crystal & space group & method & mean electron mass [m_e] \\
\hline
triclinic Ca$_{2}$Si$_{2}$Sn$_{2}$TeSe$_{7}$ & P-1 & ML-r2SCAN+rVV10 & 0.55 \\
CsBaLaIrO6 & F-43m & ML-r2SCAN meta-GGA & 0.87 \\
tetragonal beryllium dibromide (BeBr$_{2}$) & P4$_{1}$2$_{1}$2 & ML-r2SCAN meta-GGA & 0.57 \\
monoclinic CrMnLi$_{2}$O$_{4}$ & C2/c & ML-r2SCAN+U & 3.3 \\